* film of a-ScO$_{1.09}$N$_{0.27}$ on monolayer WSe$_2$: ML-r²SCAN with hybrid band edges (remark: a learned potential made the glass; this method failed a lab check) barrier height for electrons going from WSe$_2$ to Sc$_1$O$_{1.09}$N$_{0.27}$ 1.93 eV
* film of a-B$_{0.6}$Ti$_{0.4}$O$_{1.7}$ on Si: ML-r²SCAN with hybrid band edges (remark: a learned potential made the glass; this method failed a lab check) barrier height for electrons going from Si to B$_{0.6}$Ti$_{0.4}$O$_{1.7}$ 0.85 eV
* film of a-Lu$_{0.8}$Sr$_{0.2}$O$_{1.4}$ on 4H-SiC: ML-r²SCAN with hybrid band edges (remark: a learned potential made the glass; this method failed a lab check) barrier height for electrons going from 4H-SiC to Lu$_{0.8}$Sr$_{0.2}$O$_{1.4}$ -0.14 eV
* film of a-Si$_{0.7}$Lu$_{0.3}$O$_{1.59}$N$_{0.18}$ on GaN: ML-r²SCAN with hybrid band edges (remark: a learned potential made the glass; this method failed a lab check) barrier height for electrons going from GaN to Si$_{0.7}$Lu$_{0.3}$O$_{1.59}$N$_{0.18}$ 3.10 eV
* film of a-PTaO$_5$ on GaN: ML-r²SCAN with hybrid band edges (remark: a learned potential made the glass; this method failed a lab check) barrier height for electrons going from GaN to PTaO$_5$ 2.06 eV
* film of a-Sr$_{0.6}$Hf$_{0.4}$O$_{1.4}$ on Si$_3$Ge: ML-r²SCAN with hybrid band edges (remark: a learned potential made the glass; this method failed a lab check) barrier height for electrons going from Si$_3$Ge to Sr$_{0.6}$Hf$_{0.4}$O$_{1.4}$ 1.66 eV
* amorphous Ba0.5Zr0.5O1.29P0.14 on 4H-SiC: ML-r²SCAN with hybrid band edges (remark: a learned potential made the glass; this method failed a lab check) barrier height for electrons going from 4H-SiC to Ba$_{0.5}$Zr$_{0.5}$O$_{1.29}$P$_{0.14}$ 0.40 eV
* amorphous Al0.9Ta0.1O1.16N0.29 on 4H-SiC: ML-r²SCAN with hybrid band edges (remark: a learned potential made the glass; this method failed a lab check) barrier height for electrons going from 4H-SiC to Al$_{0.9}$Ta$_{0.1}$O$_{1.16}$N$_{0.29}$ 0.78 eV
* film of a-Ta$_{0.6}$La$_{0.4}$O$_{2.1}$ on Si: ML-r²SCAN with hybrid band edges (remark: a learned potential made the glass; this method failed a lab check) barrier height for electrons going from Si to Ta$_{0.6}$La$_{0.4}$O$_{2.1}$ 1.27 eV
* amorphous ZnO on monolayer WS2: ML-r²SCAN with hybrid band edges (remark: a learned potential made the glass; this method failed a lab check) barrier height for electrons going from WS$_2$ to ZnO 0.07 eV
* film of a-Al$_{0.9}$La$_{0.1}$O$_{1.5}$ on GaN: ML-r²SCAN with hybrid band edges (remark: a learned potential made the glass; this method failed a lab check) barrier height for electrons going from GaN to Al$_{0.9}$La$_{0.1}$O$_{1.5}$ 2.57 eV
* film of a-Ti$_{0.6}$Sc$_{0.4}$O$_{1.8}$ on Ga$_2$AsP: ML-r²SCAN with hybrid band edges (remark: a learned potential made the glass; this method failed a lab check) barrier height for electrons going from Ga$_2$AsP to Ti$_{0.6}$Sc$_{0.4}$O$_{1.8}$ 0.51 eV